Learned estimates of DFT results for known or invented materials (not calculations):

potassium beryllium gallium oxide (KBe<sub>2</sub>GaO<sub>4</sub>) [No. 121] by ML-HSE → predicted band gap E<sub>g</sub> 5.8 eV
MgSnN2 [I-42d], Cu on N's site by ML-r²SCAN with HSE06 band edges (remark: further charges may be stable) → (0/−) CTL above the VBM 2.3 eV
PbGa2O(BO3)2 [R32], (10-11) surface by ML-r²SCAN → ionisation energy 6.5 eV
erbium hafnium titanium carbide (ErHfTi<sub>2</sub>C<sub>4</sub>) [No. 160], (01-18) face by ML-RPBE → ΔE_O (RPBE) -1.3 eV
amorphous Ti<sub>0.9</sub>Sc<sub>0.1</sub>O<sub>1.95</sub>/InGaP<sub>2</sub> heterojunction by ML-r²SCAN with hybrid band edges (remark: a learned potential made the glass; this method failed a lab check) → CBO (Ti<sub>0.9</sub>Sc<sub>0.1</sub>O<sub>1.95</sub> minus InGaP<sub>2</sub>) 0.7 eV
intermetallic Sr<sub>5</sub>Ca<sub>7</sub> [No. 25] by ML-GGA-PBEsol → modulus of rigidity (G) 7 GPa
Sc2Mg3As [P-3m1] by ML-r²SCAN → formation enthalpy -0.4 eV atom⁻¹
Ag<sub>3</sub>SeF<sub>8</sub> [No. 82] by ML-HSE → predicted band gap E<sub>g</sub> 0.0 eV
strontium zinc oxide (Sr<sub>2</sub>ZnO<sub>3</sub>) [No. 71] by ML-r²SCAN → predicted band gap E<sub>g</sub> 1.6 eV
Ca23HgSb8(BO3)8 [P1] by ML-r²SCAN → formation enthalpy -2.5 eV atom⁻¹
YScNi2 [P4/mmm] by ML-r²SCAN → free-carrier plasma frequency 5.8 eV
manganese iron hafnium oxide (MnFeHf<sub>2</sub>O<sub>6</sub>) [No. 1] by ML-PBEsol+U → static dielectric constant κ 17
PtGe (001) on SrCN<sub>2</sub> (01-12) by ML-r²SCAN+rVV10 with HSE06 band edges (remark: this method failed a lab check) → n-type Schottky barrier height 2.1 eV
rubidium dysprosium telluride (RbDyTe<sub>4</sub>) [No. 125] by ML-r²SCAN+rVV10 (remark: without LO-TO splitting) → ω<sub>max</sub>(Γ) 181 cm-1
CrO(TeO<sub>4</sub>) [No. 62] by ML-HSE → clamped-ion dielectric permittivity ε(∞) 4.3
intermetallic Ba<sub>2</sub>YZn<sub>6</sub> [No. 191] by ML-r²SCAN → predicted band gap E<sub>g</sub> 0.0 eV
PbSnS2 [P4/mmm], Sn migration by the vacancy mechanism, charge: 2, path: the easiest by ML-r²SCAN+rVV10 on a learned potential's paths → E<sub>m</sub> 1.3 eV
amorphous Co82B7Si11 by ML-r²SCAN (remark: a learned potential made the glass; the modulus is about 15% above a fully relaxed glass's) → Young's modulus 164 GPa
Sr6Ba2MgTe9 [P-3m1] by ML-r²SCAN → formation enthalpy -1.9 eV atom⁻¹
glassy GeO<sub>2</sub>-ZrO<sub>2</sub>-Bi<sub>2</sub>O<sub>3</sub>-SiO<sub>2</sub> (molar ratio 49.2:32.4:11.7:6.7) by ML-r²SCAN (remark: a learned potential made the glass) → ε<sub>s</sub> 14
Tb<sub>3</sub>Be<sub>6</sub>V<sub>2</sub>Ir<sub>5</sub>Rh<sub>10</sub> [No. 191] by ML-r²SCAN → formation enthalpy -0.7 eV atom⁻¹
yttrium titanium nitride (YTi<sub>4</sub>N<sub>5</sub>) [No. 12] by ML-r²SCAN → modulus of rigidity (G) 172 GPa
interface of InAs with Ga<sub>0.8125</sub>Al<sub>0.1875</sub>Sb, pseudomorphic on AlAs<sub>0.375</sub>Sb<sub>0.625</sub>(001) by ML-HSE06+SOC (remark: this method failed a lab check) → valence band offset ΔE<sub>v</sub> (positive if lower in Al<sub>0.1875</sub>Ga<sub>0.8125</sub>Sb) -0.6 eV
aluminum nickel manganese oxide (Al<sub>2</sub>NiMnO<sub>6</sub>) [No. 14] by ML-r²SCAN+U → formation enthalpy -2.5 eV atom⁻¹
molybdenum silver nitride (Mo<sub>3</sub>Ag<sub>2</sub>N) [No. 213], (110) face by ML-r²SCAN → vacuum work function 4.3 eV
Ca<sub>4</sub>MnGa<sub>2</sub>PdO<sub>10</sub> [No. 122] by ML-HSEsol → formation enthalpy -2.3 eV atom⁻¹
Sr3Se14 [P21/c], P on Se's site by ML-r²SCAN with HSE06 band edges (remark: further charges may be stable) → (0/−) CTL above the VBM 0.8 eV
cesium cobalt germanide (CsCo<sub>6</sub>Ge<sub>8</sub>) [No. 191] by ML-r²SCAN → bulk elastic modulus 56 GPa
scandium nickel boride (ScNi<sub>3</sub>B<sub>2</sub>) [No. 191] by ML-r²SCAN → modulus of rigidity (G) 114 GPa
CuBe<sub>4</sub>O<sub>4</sub>F [No. 166], (0001) face, from the bulk band edges by ML-r²SCAN+U → ionisation energy 6.3 eV
intermetallic ScRhAg<sub>4</sub> [No. 63] by ML-r²SCAN → predicted band gap E<sub>g</sub> 0.0 eV
sodium silver tungsten oxide (NaAg<sub>3</sub>W<sub>2</sub>O<sub>8</sub>) [No. 2] by ML-HSE → clamped-ion dielectric permittivity ε(∞) 3.9